triclinic Al28Ca3Cu11Ga9Pd14 (space group P1) by ML-DFT (r2SCAN) -> estimated Eg 0.00 eV
amorphous Si0.37Y0.35B0.28O1.69 by ML-r2SCAN+rVV10 (remark: a learned potential made the glass) -> formation energy per atom -3.20 eV per atom
orthorhombic ordered Cs0.5Na0.5CaLa2AlTiO8 (space group Cmm2) by ML-DFT (r2SCAN) -> estimated Eg 3.32 eV
tetragonal ClLiO7V2 (space group P42/ncm) by ML-r2SCAN+rVV10 -> estimated Eg 1.97 eV
rhombohedral Ag3InP2S8 (space group R-3), (01-12) surface, from the bulk band edges by ML-hybrid DFT (HSE06) -> ionization potential (IP) 6.52 eV
monolayer WS2 on Ir(110) by ML-r2SCAN+rVV10 -> energy per unit area to separate the interface into unrelaxed slabs 1.76 J/m2
tetragonal O4SiZr (space group I41/a), (110) surface, from the bulk band edges by ML-hybrid DFT (HSE06) -> ionization potential (IP) 8.86 eV
orthorhombic BaZnOS(001) with a monoclinic TaS3(10-2) overlayer by ML-r2SCAN+rVV10 with HSE06 band edges (remark: this method failed a lab check) -> Schottky barrier Φn 3.02 eV
orthorhombic Ba5O2Sb2 (space group Ima2), (100) surface by ML-r2SCAN+rVV10 -> ionization potential (IP) 2.06 eV
a-Al0.6Hf0.4O1.24N0.31/3C-SiC heterojunction by ML-r2SCAN with hybrid band edges (remark: a learned potential made the glass; this method failed a lab check) -> conduction band offset (CBO, barrier for electrons) 2.15 eV
amorphous Ta61Al22Hf17 oxide by ML-r2SCAN with HSE06's shift (remark: a learned potential made the glass; this method failed a lab check) -> estimated Eg (Tauc) 4.81 eV
monoclinic strontium yttrium phosphide (Sr3Y2P4) (space group C2/c) by ML-r2SCANh -> estimated Eg 1.58 eV
monoclinic intermetallic La3RhZn (space group C2/m) by ML-DFT-PBEsol -> room-temperature resistivity 167 μΩ·cm
a-AlO0.6N0.6/GaSb heterojunction by ML-r2SCAN with hybrid band edges (remark: a learned potential made the glass; this method failed a lab check) -> conduction band offset (CBO, barrier for electrons) 1.71 eV
monoclinic InSSb (space group C2/m), neutral Sb vacancy (V_Sb), Sb-rich by ML-r2SCAN+rVV10 -> formation enthalpy 1.58 eV
a-HfO2–InTi interface, with 4.5 O/nm² at the interface by ML-DFT (r2SCAN) (remark: a learned potential made the glass) -> work per unit area to separate the interface without relaxation 3.11 J/m2
AlGaN2(10-10)/VPt3 interface by ML-DFT (r2SCAN) -> interfacial energy 1.64 J/m2
amorphous Al0.39Si0.38Zr0.16B0.07O1.77 by ML-r2SCAN with HSE06's shift (remark: a learned potential made the glass; this method failed a lab check) -> estimated Eg (Tauc) 5.74 eV
InAs/Al0.875Ga0.125As0.1875Sb0.8125 on InAs(001) by ML-HSE06 + spin-orbit coupling (remark: this method failed a lab check) -> CBO (Al0.875Ga0.125As0.1875Sb0.8125 relative to InAs) 1.31 eV
ABW-type CsFeO4Si by ML-r2SCAN+U and HSE06 -> static dielectric constant ε0 7.6
monoclinic tantalum molybdenum sulfide (TaMoS4) (space group Cm), (111) surface by ML-r2SCAN+rVV10 -> specific surface energy 0.77 J/m2
orthorhombic Sr2Si(100) on a hexagonal BeO(0001)A substrate by ML-r2SCAN+rVV10 (remark: this method failed a lab check) -> ideal work of separation (W_sep) 1.46 J/m2
La3BiO6 (space group P3m1) by ML-r2SCAN, quasi-harmonic to first order -> mean linear thermal expansion coefficient at 300 K from r2SCAN 7.4 ×10⁻⁶ K⁻¹
monoclinic AgSbSe2 (space group C2/c), Se vacancy (V_Se) by ML-DD-RSH-CAM (remark: further charges may be stable) -> acceptor ionization energy (0/-1) 1.00 eV
Si(001)/HfRh3 interface, with segregated Te by ML-DFT (r2SCAN) -> interfacial energy -0.55 J/m2
monoclinic thulium calcium oxide (Tm2CaO5) (space group C2/c) by ML-r2SCAN+U and HSE06 -> static dielectric constant ε0 12.5
monoclinic nickel oxide (Ni12O13) (space group C2/m), (010) surface by ML-DFT (r2SCAN) -> electron work function 4.87 eV
cubic K3AuO(110) with a cubic Cu(100) overlayer by ML-r2SCAN+rVV10 with HSE06 band edges (remark: this method failed a lab check) -> Schottky barrier Φn 0.83 eV
Si0.25Ge0.75/Si0.1875Ge0.8125 on Si0.875Ge0.125(001) by ML-HSE06 + spin-orbit coupling (remark: this method failed a lab check) -> VBO (Si0.25Ge0.75 relative to Si0.1875Ge0.8125) -0.07 eV
orthorhombic ordered Sr0.5Ca1.5Ge (space group Pmc21), N-on-Ge substitution (N_Ge), at the defect's most favorable μ limit by ML-r2SCAN with HSE06 band edges (remark: further charges may be stable) -> defect formation enthalpy with the Fermi energy at midgap 1.29 eV
monoclinic barium plutonium indium germanide (Ba14PuIn21Ge9) (space group Cm), neutral Ba vacancy (V_Ba), Ba-rich by ML-DFT (r2SCAN) -> formation enthalpy 2.32 eV
monoclinic cesium sodium gallium oxide (Cs2Na2Ga10O17) (space group C2/c) by ML-r2SCAN+rVV10, quasi-harmonic to first order -> mean linear thermal expansion coefficient at 300 K from r2SCAN 7.0 ×10⁻⁶ K⁻¹